CoZrAsF (space group P4/nmm, no. 129) by ML-r²SCAN -> imaginary part of the interband dielectric function at 0.75 eV 16
Ta4V5Ga5Co2Ru (space group Cm, no. 8) by ML-r²SCAN -> imaginary part of the interband dielectric function at 0.75 eV 35